Estimates for ideal, clean interfaces

1. Pm-3m PdCu3(110) on P42/n Zr3Si(100): ML-predicted r²SCAN+rVV10 work of separation 4.05 J/m^2